{"formula": "film of a-ZrO1.22N0.52 on GaSb", "xc": "ML-r2SCAN with hybrid band edges", "remark": "a learned potential made the glass; this method failed a lab check", "conduction-band offset ΔE_c (barrier for electrons) [eV]": 1.15}
{"formula": "Ca3AlGa2", "sg": "P4/mmm", "xc": "ML-DFT (r2SCAN)", "shear modulus of elasticity [GPa]": 28.4}